In place of calculations or measurements, all entries below give a machine-learned model's estimate of what the named method would yield. Some random noise has been added.

Property: pairing energy (isolated defects minus complex) for neutral pair from neutral constituents; system: the (Zn_Ge–In_Si) defect complex in zinc-blende Si0.5Ge0.5 (ordered alloy); surrogate HSE value: about 0.09 eV.
Estimated pair binding energy (energy released on pairing) for neutral defects for Cr on Sn's site next to interstitial Ti in alpha-SnO (P4/nmm) (surrogate HSE): 0.8 eV.
[surrogate HSE] The E$_{bind}$ for neutral defects (isolated defects minus complex) for a $\mathrm{As_{S}}$-$\mathrm{Se_{S}}$ pair in molybdenite (MoS$_2$) (P6$_3$/mmc, No. 194) is about 0.3 eV.
Entry for a layer of W(110) on a substrate of B-ended Mo$_2$B(001) with phosphorus at 0.89 monolayer coverage sandwiched between them (remark: not checked against measurements): surrogate r²SCAN relaxed work of adhesion = about 1.3 J m-2.
The binding energy of the added interstitial that surrogate HSE assigns to a vacant site bordered by two N in substitutional positions in Si with one niobium atom in an interstitial position attached (remark: all defects neutral) is 2.5 eV.
Within the surrogate r²SCAN approximation, the segregation energy (final minus initial energy as the dopant leaves the semiconductor interior for the best interface site) for interstitial chromium placed at the B$_{0.9}$Hf$_{0.1}$O$_{1.55}$-on-Si(001) interface (remark: an idealized interface; a learned potential made the glass) takes the value 0.1 eV.
For HfGe on Si(110) with one tin atom in place of a host Si atom at the interface (remark: an idealized interface), the segregation energy (minimum dopant energy over interface sites minus its energy within the semiconductor) expected from surrogate r²SCAN is -0.6 eV.
According to surrogate r²SCAN, the segregation energy (final minus initial energy as the dopant leaves the semiconductor interior for the best interface site) for interstitial boron at the interface between Tm$_{0.7}$Al$_{0.3}$O$_{0.91}$N$_{0.39}$ and SiGe$_3$(001) (remark: an idealized interface; a learned potential made the glass) equals -3.1 eV.
Turning to a Nb-on-Ti substitution next to a Ba-on-Ti substitution (Nb_{Ti}–Ba_{Ti}) in rutile TiO2, the surrogate HSE binding energy Eb (neutral pair from neutral constituents, > 0 is attractive) amounts to 3.0 eV.
Note that the surrogate HSE pairing energy (> 0 is attractive) for neutral defects for the Ag_i–Fe_Si complex in zinc blende Si0.5Ge0.5 (long-range-ordered alloy) is 1.8 eV.
In the surrogate r²SCAN description of the Au_i defect at the boundary between SiGe(110) and a film of ZrGe$_2$ (C49) (remark: an idealized interface), the interfacial segregation energy is about -2.6 eV.
Q: What is the surrogate r²SCAN segregation energy (minimum dopant energy over interface sites minus its energy within the semiconductor) for selenium at a site normally held by Si located at the SiGe(001)/Mg boundary (remark: an idealized interface)? A: -5.0 eV.
The surrogate r2SCAN+rVV10 value of the relaxed work of adhesion for an overlayer of Ti(0001) on AlF$_3$(10-10) with fluorine at an areal density of 4.2 nm^-2 at the buried interface (remark: this method failed a lab check: a work of adhesion's change between two substrates) is about 1.02 J m-2.
Surrogate r2SCAN+rVV10 puts the relaxed work of adhesion for a layer of NiAl(110) on a substrate of Ta-ended Ta$_2$B(001) with zirconium impurities at 3.7e14 cm⁻² sandwiched between them (remark: this method has passed no lab check, and failed one on pairs that react) at 2.4 J m-2.
In the case of one magnesium atom in place of a host Ge atom at the Zr/Ge(001) interface (remark: an idealized interface), the interface segregation energy (lowest-energy interface site minus semiconductor bulk site) from surrogate r²SCAN is about -2.2 eV.
The surrogate r²SCAN number for the bulk-to-interface transfer energy (dopant energy at the best interface site minus that in the semiconductor) of interstitial aluminum at the Si(111) face beneath a layer of Mg (remark: an idealized interface) is about -2.0 eV.
The surrogate r²SCAN functional places the work of separation (relaxed, with the impurity staying on whichever surface gives the lower energy) for the Ba(110)/TiC(110) interface with 7.6e14 atoms/cm² of sulfur (remark: not checked against measurements) at 0.7 J m-2.
Note that the surrogate HSE association energy (energy cost of separating the pair) for neutral pair from neutral constituents for Sb on Zn's site next to interstitial Nb in zinc-blende ZnS (F-43m) is about 2.9 eV.
